Estimated by a model fitted to DFT

ScSi(010) on a rhombohedral BaTiO3(11-20) substrate by estimated r2SCAN+rVV10 (remark: this method failed a lab check: work of separation) → work per unit area to separate the interface into two free surfaces 1.51 J m⁻²